Surrogate-model predictions

ML-estimated r²SCAN+rVV10 run on SrCaGe(001)/cubic CuI(111)B junction finished: work of separation = 0.89 J/m²
ML-estimated r²SCAN+rVV10 run on Sb(0001)/C49-type ZrSi2(001) stack (remark: this method has passed no lab check, and failed one on pairs that react) finished: work of separation = 0.82 J/m²
ML-estimated r²SCAN+rVV10 run on R-3m Sb(0001) on P63/mmc WSe2(0001) (remark: this method failed a lab check: work of separation) finished: work of separation = 0.28 J/m²
ML-estimated r²SCAN+rVV10 run on BaAg2(011)/WN(0001) junction finished: work of separation = 2.75 J/m²
ML-estimated r²SCAN+rVV10 run on MoSi2(001)/CaS(100) junction (remark: this method failed a lab check: work of separation) finished: work of separation = 0.7 J/m²
ML-estimated r²SCAN+rVV10 run on PtCoO2(11-20)/HfH2(101) junction finished: work of separation = 3.29 J/m²
ML-estimated r²SCAN+rVV10 run on Ir(111)/fluorite-type SrF2(111) stack (remark: this method failed a lab check: a work of adhesion's change between two substrates) finished: work of separation = 0.56 J/m²
ML-estimated r²SCAN+rVV10 run on PrMg(100)/CaH2(011) junction (remark: this method failed a lab check: work of separation) finished: work of separation = 1.12 J/m²
ML-estimated r²SCAN+rVV10 run on PrMg(110)/ZnSe(110) junction (remark: this method failed a lab check: work of separation) finished: work of separation = 1.75 J/m²
ML-estimated r²SCAN+rVV10 run on Ti8C5(01-12)/cubic La(100) junction finished: work of separation = 1.99 J/m²
ML-estimated r²SCAN+rVV10 run on Cmce CoGe2(110) on Pm-3m BaSnO3(110) (remark: this method failed a lab check: work of separation) finished: work of separation = 1.79 J/m²
ML-estimated r²SCAN+rVV10 run on Ni3C(01-12)/RuGe(110) junction (remark: this method failed a lab check: work of separation) finished: work of separation = 3.51 J/m²
ML-estimated r²SCAN+rVV10 run on Mo(110)/RuB2(100) junction finished: work of separation = 4.99 J/m²
ML-estimated r²SCAN+rVV10 run on NiSi2(110)/Gd3BiO3(20-1) junction (remark: this method failed a lab check: work of separation) finished: work of separation = 1.79 J/m²
ML-estimated r²SCAN+rVV10 run on AlInAs2(001) [zincblende (100)]/rhombohedral BaTiO3(11-20) junction finished: work of separation = 0.77 J/m²
ML-estimated r²SCAN+rVV10 run on Sr(001)/β-YF3-type YF3(010) stack (remark: this method failed a lab check: a work of adhesion's change between two substrates) finished: work of separation = 0.48 J/m²
ML-estimated r²SCAN+rVV10 run on monoclinic BiVO4(11-1)/TeO3(01-12) junction finished: work of separation = 0.76 J/m²
ML-estimated r²SCAN+rVV10 run on LaBi(100)/PtSn2(110) junction finished: work of separation = 1.14 J/m²
ML-estimated r²SCAN+rVV10 run on Ir(111)/WC-terminated ζ-Fe2N-type W2C(110) stack (remark: this method has passed no lab check, and failed one on pairs that react) finished: work of separation = 4.61 J/m²
ML-estimated r²SCAN+rVV10 run on Ta2C(10-10)/TaNi3(100) junction finished: work of separation = 5.47 J/m²
ML-estimated r²SCAN+rVV10 run on Ti3Ge(101)/Hf3AlN(001) junction finished: work of separation = 3.63 J/m²
ML-estimated r²SCAN+rVV10 run on LaPb3(110)/RbDyO2(10-14) junction (remark: this method failed a lab check: work of separation) finished: work of separation = 0.86 J/m²
ML-estimated r²SCAN+rVV10 run on Pt3Te4(0001)/AuZn(111) junction finished: work of separation = 1 J/m²
ML-estimated r²SCAN+rVV10 run on Pd2Ge(11-21)/V(110) junction finished: work of separation = 4.13 J/m²